Q: What does ML-r²SCAN shifted to the HSE06 gap give for MgSr₃SiAs₄ [No. 52]?
A: The n(589 nm) is 3.39.